Estimates, from a fitted model

Columns: ML-estimated formation enthalpy [eV/atom]; ML-estimated characteristic Debye temperature [K]; ML-estimated thermal conductivity λ [W/(cm K)]
In<sub>4</sub>Lu<sub>3</sub>Cl<sub>5</sub>O<sub>8</sub> -2.52 264 0.0342
ReNa<sub>2</sub>Cl<sub>6</sub> -1.40 180 0.0103
H<sub>4</sub>S<sub>4</sub> -0.12 220 0.0267
LuPtGd -0.99 175 0.079
Bi<sub>4</sub>Tb<sub>16</sub>I<sub>23</sub> -1.47 140 0.0090
Li3AlCl6 -2.04 315 0.0120
K<sub>2</sub>H<sub>2</sub>SeO<sub>5</sub> -1.42 268 0.0112
Tl<sub>6</sub>Ca -0.16 101 0.305